Predictions of a model fitted to DFT for materials that may not exist

According to ML-r2SCAN meta-GGA, tungsten mononitride (WN) (Pnma, No. 62) has a ΔE_f of -0.33 eV atom⁻¹.

At the ML-r2SCAN+U level, CMoO6Zr (P4_2nm, No. 102) shows an average electron effective mass of 4.1 m₀.

At the ML-r2SCAN with HSE06 band edges level, Ti3Sb on ZnO(000-1) (remark: this method failed a lab check) shows an electron barrier height of -0.09 eV.

At the ML-r2SCAN+rVV10 level, amorphous Si43H36N21 at 2.246 g/cm³ (remark: a learned potential made the glass) shows a formation energy relative to the pure elements of -0.30 eV atom⁻¹.